Machine-learning estimates, not calculations

When the As–O complex (As_O–O_i) in alpha-Al2O3 (R-3c) is calculated with ML-estimated HSE06, the pair binding energy for As_O^-1 + O_i^0 → (As_O-O_i)^-1 (energy cost of separating the pair) is 1.47 eV.